Machine-learning estimates, not calculations

| crystal | space group | system | method | result |
|---|---|---|---|---|
| monoclinic HfO2 | P21/c | Al on Hf's site next to Na on Hf's site | ML-estimated HSE06 hybrid DFT | pairing energy for Al_{Hf}⁻ + Na_{Hf}⁰ -> (Al_{Hf}–Na_{Hf})⁻ (positive means attraction) 1.35 eV |
| zinc-blende GaAs | F-43m | Al on Ga's site next to Ga on As's site | estimated HSE06 hybrid DFT | pairing energy for Fermi energy at mid-gap (positive means attraction) 0.1 eV |
| wurtzite GaN | P63mc | Hf on Ga's site next to interstitial K | estimated HSE06 hybrid DFT | pairing energy for Fermi energy at the conduction band edge (positive means attraction) -0.35 eV |
| tetragonal rutile tin dioxide | - | complex formed by phosphorus on the tin site and nitrogen at an interstitial site | estimated HSE06 hybrid DFT | pairing energy for P_{Sn}⁺ + N_{i}⁰ -> (P_{Sn}–N_{i})⁺ (positive means attraction) 0.93 eV |